compound; space group; system; theory; remark; (1+/0) charge transition level above the VBM [eV]
magnesium pyroarsenate; P21/c; Mg-on-As antisite defect; ML-HSE06; further charges may be stable; 1.69